Estimated by a model fitted to DFT

| Crystal | Method | Remark | Result |
|---|---|---|---|
| orthorhombic Co2Si(100) covered by hexagonal NdGa2(0001) | estimated r2SCAN+rVV10 | - | work of separation per unit area 4.01 J/m^2 |
| rhombohedral As(0001) covered by cubic InTe(111) | estimated r2SCAN+rVV10 | - | work of separation per unit area 0.41 J/m^2 |
| film of Rh(001) on LaInO3(001) | estimated r2SCAN+rVV10 | this method failed a lab check: a work of adhesion's change between two substrates | interface separation energy 2.15 J/m^2 |
| hexagonal Ho(10-11) covered by tetragonal Ta2Se(001) | estimated r2SCAN+rVV10 | - | work of separation per unit area 1.64 J/m^2 |
| Fm-3m Ir(100) on Fm-3m NiSi2(111) | estimated r2SCAN+rVV10 | - | work of separation per unit area 4.75 J/m^2 |
| rhombohedral AlF3(0001) covered by tetragonal CuAl2(110) | estimated r2SCAN+rVV10 | this method failed a lab check: work of separation | work of separation per unit area 0.55 J/m^2 |
| rhombohedral BaTiO3(11-20) covered by tetragonal Sr3Ti2O7(001) | estimated r2SCAN+rVV10 | - | work of separation per unit area 0.76 J/m^2 |
| film of Zn(0001) on Al-ended Ti2AlN(0001) | estimated r2SCAN+rVV10 | this method has passed no lab check, and failed one on pairs that react | interface separation energy 1.56 J/m^2 |
| cubic Mo(110) covered by tetragonal YSi2(103) | estimated r2SCAN+rVV10 | - | work of separation per unit area 3.64 J/m^2 |
| cubic Pt(111) covered by hexagonal TiSe(10-10) | estimated r2SCAN+rVV10 | - | work of separation per unit area 2.87 J/m^2 |
| tetragonal CuMnAs(001) covered by hexagonal PdTe(10-10) | estimated r2SCAN+rVV10 | - | work of separation per unit area 1.83 J/m^2 |
| Fm-3m Co2MnSi(110) on I4/mcm Co2B(101) | estimated r2SCAN+rVV10 | - | work of separation per unit area 4.2 J/m^2 |
| hexagonal K3Bi(0001) covered by rhombohedral Ti8C5(0001) | estimated r2SCAN+rVV10 | this method failed a lab check: work of separation | work of separation per unit area 0.8 J/m^2 |
| TiN(001) on Ga2O3(0001) (corundum structure) | estimated r2SCAN+rVV10 | this method failed a lab check: a work of adhesion's change between two substrates | interface separation energy 1.09 J/m^2 |
| Pnma Co2Si(100) on Pm-3m TbZn(100) | estimated r2SCAN+rVV10 | - | work of separation per unit area 4.48 J/m^2 |
| trigonal MgI2(01-11) covered by hexagonal VB2(10-11) | estimated r2SCAN+rVV10 | this method failed a lab check: work of separation | work of separation per unit area 0.49 J/m^2 |
| I4/mcm W5Si3(110) on Pnma ZrPtGe(001) | estimated r2SCAN+rVV10 | - | work of separation per unit area 4.01 J/m^2 |
| tetragonal Ca4P2O(001) covered by cubic Nb(110) | estimated r2SCAN+rVV10 | this method failed a lab check: work of separation | work of separation per unit area 1.36 J/m^2 |
| cubic Li(111) covered by hexagonal YSi2(10-10) | estimated r2SCAN+rVV10 | - | work of separation per unit area 1.95 J/m^2 |
| cubic LiH(100) covered by cubic GaAs(100) | estimated r2SCAN+rVV10 | - | work of separation per unit area 0.57 J/m^2 |
| orthorhombic CaTiO3(010) covered by tetragonal Zr3Si(110) | estimated r2SCAN+rVV10 | this method failed a lab check: work of separation | work of separation per unit area 3.1 J/m^2 |
| P-31m Ta2N(0001) on P63mc GaN(10-10) | estimated r2SCAN+rVV10 | this method failed a lab check: work of separation | work of separation per unit area 4.12 J/m^2 |
| P6/mmm BaAg5(10-10) on P63/mmc K3As(10-11) | estimated r2SCAN+rVV10 | this method failed a lab check: work of separation | work of separation per unit area 0.65 J/m^2 |
| tetragonal MgSb2O6(100) covered by cubic Ag2O(100) | estimated r2SCAN+rVV10 | - | work of separation per unit area 1.63 J/m^2 |
| Pm-3m PrCd(100) on P4/nmm CuMnAs(100) | estimated r2SCAN+rVV10 | - | work of separation per unit area 2.24 J/m^2 |
| orthorhombic SrCaGe(100) covered by cubic ZnTe(110) | estimated r2SCAN+rVV10 | - | work of separation per unit area 0.84 J/m^2 |
| Cmcm Fe3Al2Si4(001) on P63/mmc InSe(0001) | estimated r2SCAN+rVV10 | this method failed a lab check: work of separation | work of separation per unit area 1.09 J/m^2 |
| hexagonal Hf(0001) covered by trigonal Sb2Te(0001) | estimated r2SCAN+rVV10 | - | work of separation per unit area 1.9 J/m^2 |
| hexagonal SrPd5(0001) covered by hexagonal Mg(0001) | estimated r2SCAN+rVV10 | - | work of separation per unit area 3.87 J/m^2 |
| orthorhombic Mg2PN3(100) covered by trigonal Ta2N(11-2-1) | estimated r2SCAN+rVV10 | this method failed a lab check: work of separation | work of separation per unit area 1.47 J/m^2 |
| orthorhombic YF3(010) covered by cubic Ti2C(100) | estimated r2SCAN+rVV10 | this method failed a lab check: work of separation | work of separation per unit area 0.82 J/m^2 |
| orthorhombic YFeO3(110) covered by tetragonal CoPt(101) | estimated r2SCAN+rVV10 | this method failed a lab check: work of separation | work of separation per unit area 1.25 J/m^2 |